- Zn0.3125Cd0.6875Se/In0.625Al0.375As on In0.25Al0.75As(001): ML-HSE06+SOC (remark: this method failed a lab check) electron barrier from the first layer into the second 0.35 eV
- PrSc₃Al₈ [No. 160]: ML-r²SCAN energy of formation -0.50 eV per atom